Q: What does ML-r2SCAN meta-GGA give for Ba3GdLuS6 (space group R-3c) (at 300 K)?
A: The monoisotopic lattice thermal conductivity is 2.15 W/mK.